formula, method, remark, result
Hg0.625Zn0.375Se0.125S0.875/Hg0.625Zn0.375S0.375Te0.625 heterojunction on a (001) Zn0.4375Cd0.5625Te substrate, ML-HSE06 with spin–orbit coupling, this method failed a lab check, electron barrier from Hg0.625Zn0.375Se0.125S0.875 into Hg0.625Zn0.375S0.375Te0.625 0.24 eV
GaAs0.1875Sb0.8125/In0.75Al0.1875Ga0.0625As on InP(001), ML-HSE06 with spin–orbit coupling, this method failed a lab check, electron barrier from GaAs0.1875Sb0.8125 into In0.75Al0.1875Ga0.0625As -0.61 eV
In0.125Ga0.875P/Al0.3125Ga0.6875As0.625P0.375 on Al0.625Ga0.375P(001), ML-HSE06 with spin–orbit coupling, this method failed a lab check, electron barrier from In0.125Ga0.875P into Al0.3125Ga0.6875As0.625P0.375 -0.14 eV
In0.3125Ga0.6875As/Al0.75Ga0.25Sb on InP(001), ML-HSE06 with spin–orbit coupling, this method failed a lab check, electron barrier from In0.3125Ga0.6875As into Al0.75Ga0.25Sb 0.83 eV
InxGa1−xAs (x = 0.5)/InxAl1−xP (x = 0.375) heterojunction on a (001) In0.5Al0.25Ga0.25As0.3125P0.6875 substrate, ML-HSE06 with spin–orbit coupling, this method failed a lab check, electron barrier from In0.5Ga0.5As into In0.375Al0.625P 0.43 eV
GaAs1−xSbx (x = 0.625)/InxAl1−xAs (x = 0.8125) heterojunction on a (001) GaAs substrate, ML-HSE06 with spin–orbit coupling, this method failed a lab check, electron barrier from GaAs0.375Sb0.625 into In0.8125Al0.1875As -0.51 eV
InxGa1−xAs (x = 0.5)/CdxMg1−xS (x = 0.4375) heterojunction on a (001) InP substrate, ML-HSE06 with spin–orbit coupling, this method failed a lab check, electron barrier from In0.5Ga0.5As into Cd0.4375Mg0.5625S 0.61 eV
In0.625Al0.1875Ga0.1875As/InxGa1−xP (x = 0.8125) heterojunction on a (001) GaP substrate, ML-HSE06 with spin–orbit coupling, this method failed a lab check, electron barrier from In0.625Al0.1875Ga0.1875As into In0.8125Ga0.1875P 0.19 eV
InP/InxAl1−xAs (x = 0.9375) heterojunction on a (001) AlAs0.25Sb0.75 substrate, ML-HSE06 with spin–orbit coupling, this method failed a lab check, electron barrier from InP into In0.9375Al0.0625As -0.38 eV
In0.75Al0.25P0.9375Sb0.0625/InxAl1−xAs (x = 0.6875) heterojunction on a (001) InP substrate, ML-HSE06 with spin–orbit coupling, this method failed a lab check, electron barrier from In0.75Al0.25P0.9375Sb0.0625 into In0.6875Al0.3125As -0.31 eV
GaAs1−xPx (x = 0.5)/InxGa1−xP (x = 0.9375) heterojunction on a (001) InAs substrate, ML-HSE06 with spin–orbit coupling, this method failed a lab check, electron barrier from GaAs0.5P0.5 into In0.9375Ga0.0625P 0.05 eV
Ge/Si1−xGex (x = 0.125) heterojunction on a (001) Si0.5Ge0.5 substrate, ML-HSE06 with spin–orbit coupling, this method failed a lab check, electron barrier from Ge into Si0.875Ge0.125 -0.58 eV
Al0.5Ga0.5P0.8125Sb0.1875/Si1−xGex (x = 0.375) heterojunction on a (001) Ge substrate, ML-HSE06 with spin–orbit coupling, this method failed a lab check, electron barrier from Al0.5Ga0.5P0.8125Sb0.1875 into Si0.625Ge0.375 -0.33 eV
Al0.125Ga0.875As0.5Sb0.5/AlSb heterojunction on a (001) ZnSe substrate, ML-HSE06 with spin–orbit coupling, this method failed a lab check, electron barrier from Al0.125Ga0.875As0.5Sb0.5 into AlSb -0.28 eV
In0.4375Ga0.5625As0.75P0.25/GaAs1−xPx (x = 0.1875) heterojunction on a (001) GaAs substrate, ML-HSE06 with spin–orbit coupling, this method failed a lab check, electron barrier from In0.4375Ga0.5625As0.75P0.25 into GaAs0.8125P0.1875 0.30 eV
In0.375Al0.625As0.5625Sb0.4375/AlP heterojunction on a (110) GaSb substrate, ML-HSE06 with spin–orbit coupling, this method failed a lab check, electron barrier from In0.375Al0.625As0.5625Sb0.4375 into AlP -0.53 eV
AlxGa1−xSb (x = 0.125)/InxAl1−xAs (x = 0.75) heterojunction on a (001) InP substrate, ML-HSE06 with spin–orbit coupling, this method failed a lab check, electron barrier from Al0.125Ga0.875Sb into In0.75Al0.25As -0.72 eV
Zn0.1875Cd0.125Mg0.6875S/In0.25Ga0.75As0.75Sb0.25 heterojunction on a (001) InP substrate, ML-HSE06 with spin–orbit coupling, this method failed a lab check, electron barrier from Zn0.1875Cd0.125Mg0.6875S into In0.25Ga0.75As0.75Sb0.25 -0.67 eV
GaAs1−xSbx (x = 0.5)/AlxGa1−xAs (x = 0.1875) heterojunction on a (001) In0.625Al0.375As substrate, ML-HSE06 with spin–orbit coupling, this method failed a lab check, electron barrier from GaAs0.5Sb0.5 into Al0.1875Ga0.8125As -0.10 eV
InxAl1−xP (x = 0.9375)/Al0.4375Ga0.5625As0.4375Sb0.5625 heterojunction on a (001) In0.49Ga0.51As substrate, ML-HSE06 with spin–orbit coupling, this method failed a lab check, electron barrier from In0.9375Al0.0625P into Al0.4375Ga0.5625As0.4375Sb0.5625 0.58 eV
CdS0.5625Se0.4375/In0.8125Ga0.1875As on InP(001), ML-HSE06 with spin–orbit coupling, this method failed a lab check, electron barrier from CdS0.5625Se0.4375 into In0.8125Ga0.1875As -0.17 eV
InxAl1−xP (x = 0.75)/InxAl1−xAs (x = 0.5625) heterojunction on a (110) InAs0.75P0.25 substrate, ML-HSE06 with spin–orbit coupling, this method failed a lab check, electron barrier from In0.75Al0.25P into In0.5625Al0.4375As -0.07 eV
GaAs1−xPx (x = 0.875)/Al0.875Ga0.125As0.8125P0.1875 heterojunction on a (001) Zn0.4375Cd0.5625S substrate, ML-HSE06 with spin–orbit coupling, this method failed a lab check, electron barrier from GaAs0.125P0.875 into Al0.875Ga0.125As0.8125P0.1875 -0.03 eV
Hg0.3125Zn0.4375Mg0.25S/In0.0625Al0.3125Ga0.625P heterojunction on a (110) GaAs substrate, ML-HSE06 with spin–orbit coupling, this method failed a lab check, electron barrier from Hg0.3125Zn0.4375Mg0.25S into In0.0625Al0.3125Ga0.625P 0.65 eV